Estimates for ideal, clean interfaces

* tetragonal Sr₄P₂O(001) on trigonal AlAsO₄(101̄2): ML-r2SCAN+rVV10 separation work 2.6 J/m^2